Surrogate-model predictions

{"formula": "Fd-3m Bi2Ru2O7(111) on P-3m1 ZrTe2(0001)", "xc": "ML-r2SCAN+rVV10", "interfacial work of separation [J m-2]": 0.44}
{"formula": "TaB(101) (CrB type)–Tl(0001) interface", "xc": "ML-r2SCAN+rVV10", "remark": "this method has passed no lab check, and failed one on pairs that react", "interfacial work of separation [J m-2]": 1.76}
{"formula": "Pnma Nb2C(011) covered by Fm-3m Co2FeGa(100)", "xc": "ML-r2SCAN+rVV10", "interfacial work of separation [J m-2]": 3.77}
{"formula": "P-31m SrSb2O6(11-20) covered by P42/mnm RuO2(101)", "xc": "ML-r2SCAN+rVV10", "remark": "this method failed a lab check: work of separation", "interfacial work of separation [J m-2]": 1.48}
{"formula": "F-43m AlSb(110) on I-42d AgInS2(101)", "xc": "ML-r2SCAN+rVV10", "interfacial work of separation [J m-2]": 0.85}
{"formula": "Si2N2O(010) (sinoite type)–Cd(0001) interface", "xc": "ML-r2SCAN+rVV10", "remark": "this method failed its lab check", "interfacial work of separation [J m-2]": 0.94}
{"formula": "F-43m CdTe(110) covered by Pm-3m TmTl(110)", "xc": "ML-r2SCAN+rVV10", "remark": "this method failed a lab check: work of separation", "interfacial work of separation [J m-2]": 1.16}
{"formula": "P4/mmm FePt(101) on Pm-3m BaSnO3(110)", "xc": "ML-r2SCAN+rVV10", "remark": "this method failed a lab check: work of separation", "interfacial work of separation [J m-2]": 1.72}